Values estimated by a neural network for possibly hypothetical materials

With ML-DFT-r2SCAN, we obtain for Fe₂Si₄S₁₁ (space group P1, No. 1) an electronic dielectric permittivity εel (r2SCAN meta-GGA) of 6.02.